In0.25Al0.125Ga0.625As/InxGa1−xAs (x = 0.125), strained to Zn0.25Cd0.75S (001)
functional: ML-HSE06 + SOC
remark: this method failed a lab check
band offset CBM(In0.125Ga0.875As) − CBM(In0.25Al0.125Ga0.625As): -0.05 eV

In0.625Ga0.375As0.75Sb0.25/Al0.875Ga0.125As0.75Sb0.25 on InAs(110)
functional: ML-HSE06 + SOC
remark: this method failed a lab check
band offset CBM(Al0.875Ga0.125As0.75Sb0.25) − CBM(In0.625Ga0.375As0.75Sb0.25): 0.82 eV

AlxGa1−xSb (x = 0.6875)/In0.5Al0.5As0.25P0.75, strained to GaSb (001)
functional: ML-HSE06 + SOC
remark: this method failed a lab check
band offset CBM(In0.5Al0.5As0.25P0.75) − CBM(Al0.6875Ga0.3125Sb): -0.60 eV

AlAs1−xSbx (x = 0.875)/InAs1−xPx (x = 0.125), strained to InP (001)
functional: ML-HSE06 + SOC
remark: this method failed a lab check
band offset CBM(InAs0.875P0.125) − CBM(AlAs0.125Sb0.875): -1.01 eV

InxAl1−xAs (x = 0.4375)/Si1−xGex (x = 0.0625), strained to InP0.75Sb0.25 (001)
functional: ML-HSE06 + SOC
remark: this method failed a lab check
band offset CBM(Si0.9375Ge0.0625) − CBM(In0.4375Al0.5625As): -0.71 eV

Al0.1875Ga0.8125As0.4375P0.5625/InxAl1−xAs (x = 0.1875), strained to GaAs (001)
functional: ML-HSE06 + SOC
remark: this method failed a lab check
band offset CBM(In0.1875Al0.8125As) − CBM(Al0.1875Ga0.8125As0.4375P0.5625): -0.06 eV

InAs1−xPx (x = 0.375)/GaAs1−xSbx (x = 0.5), strained to Hg0.25Zn0.75Se (001)
functional: ML-HSE06 + SOC
remark: this method failed a lab check
band offset CBM(GaAs0.5Sb0.5) − CBM(InAs0.625P0.375): 0.57 eV

Ge/Si0.28125Ge0.65625Sn0.0625, strained to Ge (110)
functional: ML-HSE06 + SOC
remark: this method failed a lab check
band offset CBM(Si0.28125Ge0.65625Sn0.0625) − CBM(Ge): 0.00 eV

In0.1875Al0.8125As0.875Sb0.125/Ge on ZnS0.75Te0.25(001)
functional: ML-HSE06 + SOC
remark: this method failed a lab check
band offset CBM(Ge) − CBM(In0.1875Al0.8125As0.875Sb0.125): 0.15 eV

Hg0.5625Cd0.4375S0.125Se0.875/GaSb on ZnTe(001)
functional: ML-HSE06 + SOC
remark: this method failed a lab check
band offset CBM(GaSb) − CBM(Hg0.5625Cd0.4375S0.125Se0.875): 1.15 eV

InxGa1−xP (x = 0.875)/AlxGa1−xAs (x = 0.875), strained to In0.3125Al0.6875P (001)
functional: ML-HSE06 + SOC
remark: this method failed a lab check
band offset CBM(Al0.875Ga0.125As) − CBM(In0.875Ga0.125P): 0.24 eV

In0.3125Ga0.6875P/AlAs on GaP(001)
functional: ML-HSE06 + SOC
remark: this method failed a lab check
band offset CBM(AlAs) − CBM(In0.3125Ga0.6875P): -0.43 eV

AlP0.4375Sb0.5625/In0.25Al0.75As on GaSb(001)
functional: ML-HSE06 + SOC
remark: this method failed a lab check
band offset CBM(In0.25Al0.75As) − CBM(AlP0.4375Sb0.5625): 0.04 eV

In0.125Al0.625Ga0.25N/InxGa1−xN (x = 0.1875), strained to AlN (0001)
functional: ML-HSE06 + SOC
remark: this method failed a lab check
band offset CBM(In0.1875Ga0.8125N) − CBM(In0.125Al0.625Ga0.25N): -0.83 eV

Ge0.9375Sn0.0625/Al0.75Ga0.25As0.5P0.5 on GaAs(110)
functional: ML-HSE06 + SOC
remark: this method failed a lab check
band offset CBM(Al0.75Ga0.25As0.5P0.5) − CBM(Ge0.9375Sn0.0625): 0.12 eV

Zn0.1875Cd0.8125Se/AlP on GaAs0.5Sb0.5(110)
functional: ML-HSE06 + SOC
remark: this method failed a lab check
band offset CBM(AlP) − CBM(Zn0.1875Cd0.8125Se): 0.42 eV

In0.1875Al0.0625Ga0.75As/GaAs1−xPx (x = 0.8125), strained to GaAs (110)
functional: ML-HSE06 + SOC
remark: this method failed a lab check
band offset CBM(GaAs0.1875P0.8125) − CBM(In0.1875Al0.0625Ga0.75As): 0.25 eV

Si1−xGex (x = 0.21875)/GaAs1−xSbx (x = 0.5), strained to InP (001)
functional: ML-HSE06 + SOC
remark: this method failed a lab check
band offset CBM(GaAs0.5Sb0.5) − CBM(Si0.78125Ge0.21875): 0.54 eV

CdS1−xSex (x = 0.1875)/Al0.25Ga0.75As0.8125P0.1875, strained to InP (001)
functional: ML-HSE06 + SOC
remark: this method failed a lab check
band offset CBM(Al0.25Ga0.75As0.8125P0.1875) − CBM(CdS0.8125Se0.1875): 0.55 eV

In0.625Al0.375As/In0.625Ga0.375As on InP(001)
functional: ML-HSE06 + SOC
remark: this method failed a lab check
band offset CBM(In0.625Ga0.375As) − CBM(In0.625Al0.375As): -0.43 eV

InxGa1−xSb (x = 0.1875)/In0.125Ga0.875As0.125Sb0.875, strained to GaP0.75Sb0.25 (110)
functional: ML-HSE06 + SOC
remark: this method failed a lab check
band offset CBM(In0.125Ga0.875As0.125Sb0.875) − CBM(In0.1875Ga0.8125Sb): 0.10 eV

In0.0625Ga0.9375As/Hg0.1875Mg0.8125S on GaAs(110)
functional: ML-HSE06 + SOC
remark: this method failed a lab check
band offset CBM(Hg0.1875Mg0.8125S) − CBM(In0.0625Ga0.9375As): -0.02 eV

In0.75Ga0.25As0.1875P0.8125/InxAl1−xAs (x = 0.375), strained to InP (001)
functional: ML-HSE06 + SOC
remark: this method failed a lab check
band offset CBM(In0.375Al0.625As) − CBM(In0.75Ga0.25As0.1875P0.8125): 0.44 eV

Al0.1875Ga0.8125As0.25P0.75/GaAs1−xPx (x = 0.4375), strained to GaAs0.4375P0.5625 (001)
functional: ML-HSE06 + SOC
remark: this method failed a lab check
band offset CBM(GaAs0.5625P0.4375) − CBM(Al0.1875Ga0.8125As0.25P0.75): 0.17 eV

CdxZn1−xO (x = 0.25)/In0.375Al0.1875Ga0.4375N, strained to AlN (0001)
functional: ML-HSE06 + SOC
remark: this method failed a lab check
band offset CBM(In0.375Al0.1875Ga0.4375N) − CBM(Cd0.25Zn0.75O): 0.16 eV

InxAl1−xN (x = 0.1875)/In0.3125Al0.4375Ga0.25N, strained to ZnO (10−10)
functional: ML-HSE06 + SOC
remark: this method failed a lab check
band offset CBM(In0.3125Al0.4375Ga0.25N) − CBM(In0.1875Al0.8125N): -0.62 eV

In0.0625Al0.9375As0.25Sb0.75/In0.3125Al0.4375Ga0.25As, strained to GaAs (001)
functional: ML-HSE06 + SOC
remark: this method failed a lab check
band offset CBM(In0.3125Al0.4375Ga0.25As) − CBM(In0.0625Al0.9375As0.25Sb0.75): 0.12 eV

In0.4375Al0.1875Ga0.375As0.5Sb0.5/InxAl1−xAs (x = 0.625), strained to InAs (001)
functional: ML-HSE06 + SOC
remark: this method failed a lab check
band offset CBM(In0.625Al0.375As) − CBM(In0.4375Al0.1875Ga0.375As0.5Sb0.5): -0.11 eV

AlxGa1−xAs (x = 0.4375)/InxAl1−xAs (x = 0.4375), strained to GaAs0.8125P0.1875 (001)
functional: ML-HSE06 + SOC
remark: this method failed a lab check
band offset CBM(In0.4375Al0.5625As) − CBM(Al0.4375Ga0.5625As): -0.25 eV

AlxGa1−xN (x = 0.1875)/InxAl1−xN (x = 0.25), strained to Al0.25Ga0.75N (10−10)
functional: ML-HSE06 + SOC
remark: this method failed a lab check
band offset CBM(In0.25Al0.75N) − CBM(Al0.1875Ga0.8125N): -0.19 eV

In0.125Al0.8125Ga0.0625N/InxGa1−xN (x = 0.375), strained to In0.375Ga0.625N (0001)
functional: ML-HSE06 + SOC
remark: this method failed a lab check
band offset CBM(In0.375Ga0.625N) − CBM(In0.125Al0.8125Ga0.0625N): -1.30 eV

Al0.0625Ga0.9375As0.3125P0.6875/Al0.375Ga0.625As0.75P0.25, strained to GaAs (001)
functional: ML-HSE06 + SOC
remark: this method failed a lab check
band offset CBM(Al0.375Ga0.625As0.75P0.25) − CBM(Al0.0625Ga0.9375As0.3125P0.6875): 0.13 eV